Estimates from a network trained on simulations for real and hypothetical materials (not simulated directly)

ML-HSE06 hybrid DFT run on GeOSeW in R3̄m, No. 166 finished: predicted band-gap energy = 0.0 eV